Rh solute in Al at 650 K by ML-r2SCAN -> grain boundary segregation free energy -0.51 eV
Cs5RbLaAt2H7 [P6_3/mmc, hexagonal] by ML-r2SCAN -> static dielectric constant κ 8.4
ordered Mg0.5Zn0.5 [P4/mmm, tetragonal] by ML-r2SCAN -> orientation-averaged linear expansion coefficient α(300 K) 23.5 ppm/K
amorphous Si-Ga-O (cation ratio Si:Ga = 72:28) by ML-r²SCAN+rVV10 (remark: a learned potential made the glass) -> mass per unit volume 2.76 g/cc
Ca2CdZnSi3As6S [P1] by ML-r²SCANh -> electronic part of the relative permittivity (εel) 9.0
InxGa1−xP (x = 0.9375)–CdxMg1−xSe (x = 0.375) heterointerface, strained to Zn0.25Cd0.75Se (001) by ML-HSE06 + SOC (remark: this method failed a lab check) -> valence band offset ΔEv (positive if lower in Cd0.375Mg0.625Se) 0.96 eV
amorphous Si-La-Ta-O (cation ratio Si:La:Ta = 75:20:5) by ML-r2SCAN (remark: a learned potential made the glass) -> energy of formation (E_form) -3.07 eV per atom
BaNb2O6 [Pbam, orthorhombic] by ML-HSE06 -> electronic part of the relative permittivity (εel) 4.56
FeScSe3 [P-1], at 300 K by ML-r²SCAN+rVV10 -> isotopically pure κph 2.43 W/(m·K)
Ga4TiO8(20-1) slab [C2/m, monoclinic], from the bulk band edges by ML-HSE06 -> VBM depth below vacuum 9.97 eV
SrPtAs2O8 [P-3m1, trigonal] by ML-r2SCAN -> electron band mass 1.58 m0
LiMg3Zr4N8(001) slab [P-4m2, tetragonal] by ML-RPBE -> Ead of C using RPBE 2.36 eV